A fitted model's guesses (not calculations).

Compound	Method	Ec − EF at the interface [eV]
Al (001) bonded to SrO (001) (rock salt type)	ML-r2SCAN+rVV10 with HSE06 band edges	1.36